Machine-learning estimates, not calculations

When R-3m PdCoO2 (01-12)/I4/mcm Zr2Ni (211) is calculated with ML-predicted r2SCAN+rVV10, the work of separation is 4.45 J/m².

When Fm-3m RbBr (110)/Pnma LaLuO3 (100) is calculated with ML-predicted r2SCAN+rVV10, the work of separation is 0.49 J/m².